At the ML-r²SCAN+rVV10 with HSE06 band edges level, the Na₂O(110)/B₆P(01-12) interface shows a barrier height for holes going from Na₂O to B₆P of -2.0 eV.

According to ML-r²SCAN+rVV10 with HSE06 band edges, P4/nmm LaCuOSe(102) on P63/m Ca5P3O12F(11-20) has a barrier height for holes going from LaCuOSe to Ca₅P₃O₁₂F of 3.7 eV.

At the ML-r²SCAN+rVV10 with HSE06 band edges level, the CoCr₂O₄(111)/ZrCl₂(0001) interface shows a barrier height for holes going from CoCr₂O₄ to ZrCl₂ of -1.9 eV.

At the ML-r²SCAN+rVV10 with HSE06 band edges level, Fm-3m CsF(100) on Pnma LaRhO3(001), fit 3 shows a barrier height for holes going from CsF to LaRhO₃ of -3.9 eV.

At the ML-r²SCAN+rVV10 with HSE06 band edges level, Fm-3m BaF2(110) on Pnma PbBr2(101), fit 2 shows a barrier height for holes going from BaF₂ to PbBr₂ of -1.9 eV.

According to ML-r²SCAN+rVV10 with HSE06 band edges, the AlInP₂(112) [zincblende (110)]/YScO₃(001) interface, fit 2 has a barrier height for holes going from AlInP₂ to YScO₃ of 2.2 eV.

At the ML-r²SCAN+rVV10 with HSE06 band edges level, the Rb₂PbCl₆(110)/BaSnO₃(110) interface, fit 3 shows a barrier height for holes going from Rb₂PbCl₆ to BaSnO₃ of -0.8 eV.

At the ML-r²SCAN+rVV10 with HSE06 band edges level, the KLaO₂(10-14)/MnF₂(101) interface shows a barrier height for holes going from KLaO₂ to MnF₂ of 0.2 eV.

At the ML-r²SCAN+rVV10 with HSE06 band edges level, the Ga₂Se₃(010)/MoSe₂(0001) interface shows a barrier height for holes going from Ga₂Se₃ to MoSe₂ of -0.3 eV.

According to ML-r²SCAN+rVV10 with HSE06 band edges, the NbO₂(101)/CaCd₂As₂(0001) interface has a barrier height for holes going from NbO₂ to CaCd₂As₂ of -0.7 eV.

At the ML-r²SCAN+rVV10 with HSE06 band edges level, the CaP(10-10)/BaSrTi₂O₆(100) [perovskite (110)] interface shows a barrier height for holes going from CaP to BaSrTi₂O₆ of 2.9 eV.

At the ML-r²SCAN+rVV10 with HSE06 band edges level, the LaOF(100)/BaSnO₃(110) interface shows a barrier height for holes going from LaOF to BaSnO₃ of 0.6 eV.

At the ML-r²SCAN+rVV10 with HSE06 band edges level, P63/mmc MoS2(0001) on P63/mmc MgMoN2(10-10) shows a barrier height for holes going from MoS₂ to MgMoN₂ of -1.2 eV.

At the ML-r²SCAN+rVV10 with HSE06 band edges level, the Ge(100)/monoclinic Ga₂O₃(100) interface shows a barrier height for holes going from Ge to Ga₂O₃ of 3.8 eV.

At the ML-r²SCAN+rVV10 with HSE06 band edges level, Fm-3m KF(100) on Fm-3m K2S(110) shows a barrier height for holes going from KF to K₂S of -4.0 eV.

According to ML-r²SCAN+rVV10 with HSE06 band edges, the CdSnAs₂(101)/CaGa₄O₇(100) interface has a barrier height for holes going from CdSnAs₂ to CaGa₄O₇ of 2.6 eV.

At the ML-r²SCAN+rVV10 with HSE06 band edges level, the Bi₂S₃(100)/SiC₂N₄(110) interface shows a barrier height for holes going from Bi₂S₃ to SiC₂N₄ of 0.9 eV.

At the ML-r²SCAN+rVV10 with HSE06 band edges level, the RbPrSe₂(10-11)/AlSb(111)B interface, fit 2 (remark: 4f levels left out) shows a barrier height for holes going from RbPrSe₂ to AlSb of -1.3 eV.

According to ML-r²SCAN+rVV10 with HSE06 band edges, the In₄Sn₃O₁₂(001)/BaMg₂P₂(10-11) interface has a barrier height for holes going from In₄Sn₃O₁₂ to BaMg₂P₂ of -2.7 eV.

According to ML-r²SCAN+rVV10 with HSE06 band edges, the ZnSiO₃(110)/ZnGa₂O₄(100) interface has a barrier height for holes going from ZnSiO₃ to ZnGa₂O₄ of 0.2 eV.

At the ML-r²SCAN+rVV10 with HSE06 band edges level, P21/c ZrO2(110) on F-43m BP(111)B shows a barrier height for holes going from ZrO₂ to BP of -3.6 eV.

At the ML-r²SCAN+rVV10 with HSE06 band edges level, the InOF(011)/LiBr(100) interface shows a barrier height for holes going from InOF to LiBr of -1.5 eV.

At the ML-r²SCAN+rVV10 with HSE06 band edges level, the cubic ZrO₂(110)/P(010) interface shows a barrier height for holes going from ZrO₂ to P of -2.0 eV.

At the ML-r²SCAN+rVV10 with HSE06 band edges level, the ScNiSb(110)/Sb₂Te₃(0001) interface shows a barrier height for holes going from ScNiSb to Sb₂Te₃ of 0.4 eV.